| Compound | Symmetry | System | Theory | Work function Φ [eV] |
|---|---|---|---|---|
| Fe13Ge2 (1 1 0) surface | C2/m | - | ML-r2SCAN | 4.18 |
| Nb3WC4 | R-3m | (01-15) surface | ML-r2SCAN+rVV10 | 3.90 |
| SnY6Ge2S3 (10-11) surface | P6_3/m | - | ML-LDA | 3.50 |
| MnLaO2 (10-14) surface | R-3m | - | ML-r2SCAN | 2.54 |
| Ag3Y5 (0 0 1) surface | I4/mcm | - | ML-r2SCAN | 3.32 |
| Mo2NbO8 (1 1 -1) surface | C2/m | - | ML-r2SCAN | 5.80 |
| Pd2Cr2C (10-110) surface | R-3m | - | ML-r2SCAN | 4.48 |
| Cu3Zr5Hf12P7 (10-11) surface | P-62m | - | ML-r2SCAN+rVV10 | 3.73 |